These calculated values have been blurred a little, so none is exact.

Within the approximate PBE0 approximation, the binding energy (positive if they attract) (F_O(-1) + S_O(0) → F_O–S_O(-1)) for the (F_{O}–S_{O}) defect complex in low quartz (silicon dioxide) takes the value 0.87 eV.
In the approximate HSE06 + SOC description of the MgS–Zn0.125Mg0.875S heterointerface on a (001) ZnSe substrate, the hole barrier from the first layer into the second is about -0.4 eV.
The approximate HSE06 hybrid DFT value of the binding energy (positive if they attract) (Fermi level at mid-gap) for the (Si_{In}–Si_{In}) defect complex in bixbyite indium sesquioxide (Ia-3, no. 206) is about 0.76 eV.
When orthorhombic Ba2ZnSb2(010) deposited on tetragonal ZnP2(001) is treated with approximate r2SCAN+rVV10 with HSE06 band edges, the valence offset (film less substrate) is about -0.29 eV.
Evaluating the transition level above valence band (+2/+1) for the (Ca_{Al}–Ca_{Al}) defect complex in sapphire (aluminium oxide) (remark: the host may rearrange around Ca_Al–Ca_Al(+2); the host may rearrange around Ca_Al–Ca_Al(+1)) with approximate HSE06 hybrid DFT gives 0.30 eV.
Going by approximate HSE06 hybrid DFT, the metastable transition level below conduction band (-2/-3) for the (Mg_{Hf}–H_{i}) defect complex in o-hafnium dioxide (Pca2_1, no. 29) should be 3.1 eV.
The value we adopt for the approximate HSE06 hybrid DFT metastable transition level below conduction band (0/-1) of the (Si_{Ge}–Va_{Ge}) defect complex in rutile germanium oxide (remark: the host may rearrange around Si_Ge–v_Ge(0); Si_Ge–v_Ge can rearrange into a lower defect) is 1.50 eV.
Estimated binding energy (positive if they attract) (H_i(+1) + O_i(-2) → H_i–O_i(-1)) for the (H_{i}–O_{i}) defect complex in β-trisilicon tetranitride (remark: the host may rearrange around H_i–O_i(-1); the host may rearrange around O_i(-2)) (approximate HSE06 hybrid DFT): 2.88 eV.
The migration barrier (along [0 0 1]) for interstitial Ta diffusion in zircon-type ZrSiO4 (5+ charge state), according to approximate r2SCAN meta-GGA, is about 1.4 eV.
The approximate r2SCAN meta-GGA segregation energy (from the interior of Si0.5Ge0.5) for Sn in place of Ge or Si at the interface of Si0.5Ge0.5 on Si(111) (0.65×10¹⁴ per cm²) (remark: the alloy is an ordered stand-in) is about -0.05 eV.
Property: activation energy of diffusion; system: Ru-vacancy-assisted migration of Ru-site Si in hcp ruthenium metal; approximate r2SCAN meta-GGA value: 4.70 eV.
Turning to the (N_{O}–H_{i}) defect complex in m-zirconium oxide (remark: N_O–H_i(+6) may not be converged), the approximate HSE06 hybrid DFT binding energy (positive if they attract) (N_O(+5) + H_i(+1) → N_O–H_i(+6)) amounts to about -0.86 eV.
This section concerns the (Mg_{Zr}–Sc_{Zr}) defect complex in baddeleyite (zirconium oxide) (remark: the host may rearrange around Mg_Zr–Sc_Zr(0)), whose binding energy (positive if they attract) (between neutral defects) in approximate HSE06 hybrid DFT is 0.85 eV.
[approximate r2SCAN meta-GGA] The binding energy (positive if they attract) (N_i(+1) + O_i(0) → N_i–O_i(+1)) for the (N_{i}–O_{i}) defect complex in c-elemental silicon is 2.0 eV.
Density functional theory with approximate r2SCAN+rVV10 with HSE06 band edges puts the electron barrier from the lower sheet into the upper for the 2D heterostructure PtSSe/Mo0.25W0.75Te2 at about -0.47 eV.
The approximate r2SCAN (VASP, relaxed, force limit: 0.01) result for the shift of the electron barrier of P for Si in plane 5 (site 1, with 4 Si as neighbours) at a contact of amorphous Ti0.33Si0.67 on Si, sample 1 is -0.95 eV.
Method: approximate HSE06 hybrid DFT; property: binding energy (positive if they attract) (Fermi level at mid-gap); structure: the (F_{O}–P_{Si}) defect complex in ZrSiO4 (zirconium orthosilicate) (I4_1/amd, no. 141); value: -0.94 eV.
[approximate r2SCAN meta-GGA] The free energy of segregation to grain boundaries for Co with Zn in solid solution (550 K) is about -0.67 eV.
